# ML estimates for materials that may not exist (not calculations)

sulvanite-type TaCu3Te4, Sr-on-Ta substitution (Sr(Ta))
functional: ML-DD-RSH-CAM
remark: further charges may be stable
transition level above valence band (+1/0): 0.3 eV

orthorhombic CrMgO4 in #63, vanadium-on-Mg substitution
functional: ML-HSE06
remark: further charges may be stable
transition level above valence band (+1/0): 2.7 eV

orthorhombic BeB2P6Pd3Pb3O25 in #62, Si-on-P substitution (Si(P))
functional: ML-r²SCAN with HSE06 band edges
remark: further charges may be stable
transition level above valence band (+1/0): 0.1 eV

ZnRh2Se4 in Fd-3m, Tm on Zn's site
functional: ML-r²SCAN with HSE06 band edges
remark: further charges may be stable; 4f levels left out
transition level above valence band (+1/0): 1.3 eV

rhombohedral AlWO3 in #155, Sm-on-W substitution (Sm(W))
functional: ML-r²SCAN with HSE06 band edges
remark: further charges may be stable; 4f levels left out
transition level above valence band (+1/0): 0.6 eV

TaVIn2O8 in P21, Mo on V's site
functional: ML-r²SCAN with HSE06 band edges
remark: further charges may be stable
transition level above valence band (+1/0): 2.7 eV

monoclinic ScAgCaS3 in #11, Zr-on-Sc substitution (Zr(Sc))
functional: ML-HSE06
remark: further charges may be stable
transition level above valence band (+1/0): 1.4 eV

monoclinic TaLaBa2O6 in #14, Zr-on-La substitution (Zr(La))
functional: ML-DD-RSH-CAM
remark: further charges may be stable
transition level above valence band (+1/0): 5.9 eV

hexagonal BN in #194, Si-on-B substitution (Si(B))
functional: ML-PBE0
remark: further charges may be stable
transition level above valence band (+1/0): 3.3 eV

monoclinic Mg2Si3O8 in #12, Si vacancy (V(Si))
functional: ML-r²SCAN with HSE06 band edges
remark: further charges may be stable
transition level above valence band (+1/0): 1.3 eV

orthorhombic SnAg2SeS2 in #44, Sb-on-Sn substitution (Sb(Sn))
functional: ML-r²SCAN+rVV10 with HSE06 band edges
remark: further charges may be stable
transition level above valence band (+1/0): 0.5 eV

Sc3FeO6 in R-3, interstitial Sc
functional: ML-r²SCAN with HSE06 band edges
remark: further charges may be stable
transition level above valence band (+1/0): 3.5 eV

tetragonal ZnHgS2 in #115, S-on-Zn antisite defect (S(Zn))
functional: ML-DD-RSH-CAM
remark: further charges may be stable
transition level above valence band (+1/0): 0.9 eV

tetragonal AgYTe2 in #113, Sr-on-Ag substitution (Sr(Ag))
functional: ML-r²SCAN+rVV10 with HSE06 band edges
remark: further charges may be stable
transition level above valence band (+1/0): 1.4 eV

hexagonal InSb in #186, Ni-on-In substitution (Ni(In))
functional: ML-r²SCAN+rVV10 with HSE06 band edges
remark: further charges may be stable
transition level above valence band (+1/0): 0.0 eV

monoclinic BaZn2As2O8 in #14, Cl-on-O substitution (Cl(O))
functional: ML-r²SCAN with HSE06 band edges
remark: further charges may be stable
transition level above valence band (+1/0): 3.2 eV

tetragonal Zr2Sr3O7 in #139, O vacancy (V(O))
functional: ML-HSE06
remark: further charges may be stable
transition level above valence band (+1/0): 4.4 eV

monoclinic Na3BSb2 in #14, Mg-on-Na substitution (Mg(Na))
functional: ML-r²SCAN with HSE06 band edges
remark: further charges may be stable
transition level above valence band (+1/0): 1.4 eV

orthorhombic Ag2BaGeSe4 in #23, interstitial H atom (H(i))
functional: ML-r²SCAN+rVV10 with HSE06 band edges
remark: further charges may be stable
transition level above valence band (+1/0): 0.1 eV

tetragonal Cu2BaO2 in #141, La-on-Ba substitution (La(Ba))
functional: ML-r²SCAN with HSE06 band edges
remark: further charges may be stable
transition level above valence band (+1/0): 2.6 eV

BaCaTe2 in P63/mmc, interstitial H
functional: ML-r²SCAN+rVV10 with HSE06 band edges
remark: further charges may be stable
transition level above valence band (+1/0): 0.9 eV

tetragonal SnZnCaBa in #121, Nd-on-Ca substitution (Nd(Ca))
functional: ML-r²SCAN+rVV10 with HSE06 band edges
remark: further charges may be stable; 4f levels left out
transition level above valence band (+1/0): 0.3 eV

orthorhombic CuBi2KS4 in #36, Ba-on-K substitution (Ba(K))
functional: ML-r²SCAN with HSE06 band edges
remark: further charges may be stable
transition level above valence band (+1/0): 1.5 eV

monoclinic Cd2Ge2As3P in #5, P vacancy (V(P))
functional: ML-DD-RSH-CAM
remark: further charges may be stable
transition level above valence band (+1/0): 0.3 eV

ZnP2 in P21/c, P vacancy
functional: ML-DD-RSH-CAM
remark: further charges may be stable
transition level above valence band (+1/0): 0.5 eV

monoclinic ScYO2S in #11, O vacancy (V(O))
functional: ML-r²SCAN with HSE06 band edges
remark: further charges may be stable
transition level above valence band (+1/0): 2.8 eV

tetragonal CdCuAgSiSe4 in #82, Nd-on-Cd substitution (Nd(Cd))
functional: ML-HSE06
remark: further charges may be stable; 4f levels left out
transition level above valence band (+1/0): 1.4 eV

monoclinic WMoBiLaO10 in #12, native O interstitial (O(i))
functional: ML-r²SCAN with HSE06 band edges
remark: further charges may be stable
transition level above valence band (+1/0): 1.6 eV

monoclinic BaPTe3 in #14, F-on-Te substitution (F(Te))
functional: ML-r²SCAN with HSE06 band edges
remark: further charges may be stable
transition level above valence band (+1/0): 0.6 eV

trigonal GaInAg2O4 in #164, Sr-on-Ag substitution (Sr(Ag))
functional: ML-r²SCAN with HSE06 band edges
remark: further charges may be stable
transition level above valence band (+1/0): 1.7 eV

orthorhombic W3Mo3In4S15 in #42, W vacancy (V(W))
functional: ML-HSE06
remark: further charges may be stable
transition level above valence band (+1/0): 0.1 eV